Learned estimates of DFT results for real and hypothetical materials (not simulated directly).

ML-DFT (r2SCAN) run on monoclinic Cu3NpPu2Se6 [C2/m] finished: predicted smallest direct gap = 0.45 eV
ML-DFT (r2SCAN) run on Rb2KInO3 [Cmme] finished: predicted smallest direct gap = 2.40 eV
ML-hybrid DFT (HSE06) run on monoclinic IrOsSbTeSeS [Pc] finished: predicted smallest direct gap = 1.44 eV
ML-hybrid DFT (HSE06) run on Fr2NaYbBr6 [R32] finished: predicted smallest direct gap = 2.53 eV
ML-hybrid DFT (HSE06) run on Bi2MgMnS6 [R3] finished: predicted smallest direct gap = 1.15 eV
ML-r²SCAN+rVV10 run on orthorhombic Rb2Pd3S4 [Fmmm] finished: predicted smallest direct gap = 1.54 eV
ML-hybrid DFT (HSE06) run on orthorhombic CaZn2Sb2 [Pnma] finished: predicted smallest direct gap = 0.40 eV
ML-r²SCAN+rVV10 run on trigonal calcium metaantimonate [P-31m] finished: predicted smallest direct gap = 3.91 eV
ML-hybrid DFT (HSE06) run on NaPtPaS3 [Cmcm] finished: predicted smallest direct gap = 1.56 eV
ML-r²SCAN+rVV10 run on tetragonal Rb2In3 [I4/mmm] finished: predicted smallest direct gap = 0.39 eV
ML-r²SCAN+U run on triclinic ordered MgAl0.5Ga1.5O4 [P-1] finished: predicted smallest direct gap = 3.85 eV
ML-r²SCAN+rVV10 run on orthorhombic C10F10O4 [Pmn2_1] finished: predicted smallest direct gap = 3.34 eV
ML-hybrid DFT (HSE06) run on tetragonal Lu2O2(O2) [P4_2] finished: predicted smallest direct gap = 5.88 eV
ML-hybrid DFT (HSE06) run on monoclinic Sr2Ag3VO6 [C2/m] finished: predicted smallest direct gap = 2.43 eV
ML-HSE06+D3 run on orthorhombic Rb2Se3 [Cmc2_1] finished: predicted smallest direct gap = 1.65 eV
ML-r²SCAN+U run on trigonal CsNpVCl6 [P-31c] finished: predicted smallest direct gap = 2.02 eV